Estimates, from a fitted model

# ML-estimated energy gap [electronvolts]; ML-estimated incompressibility [GPa]; ML-estimated thermal conductivity [W/(m K)]; ML-estimated heat of formation [eV/atom]; ML-estimated high-frequency permittivity
Mo<sub>1.9</sub>W<sub>0.1</sub>In<sub>2</sub>O<sub>7</sub> is 1.1 190 4.01 -1.95 5.9
Sr2ErF7 is 10.1 77 2.18 -4.30 2.16
In<sub>1.8</sub>Al<sub>0.2</sub>Si<sub>2</sub>O<sub>7</sub> is 5.2 180 5.0 -2.63 3.06
Se<sub>0.32</sub>Te<sub>0.68</sub> is 0.72 20 1.48 -0.03 19.6
Ba<sub>5</sub>Cl<sub>2</sub>N<sub>9</sub>Nb<sub>2</sub> is 2.5 64 2.20 -1.31 5.1
PbSc<sub>2</sub>Se<sub>4</sub> is 1.1 62 1.24 -1.48 10.2
Bi<sub>5</sub>CoCrFe<sub>3</sub>O<sub>15</sub> is 2.1 90 1.83 -1.51 6.0
Li2ZnSiSe4 is 3.1 43 2.31 -1.01 5.1